Ge3 Li6 Mn6 S2 Se16 Zn3 (I-4)
functional: ML-DFT-r2SCAN
stiffness matrix element C13: 33 GPa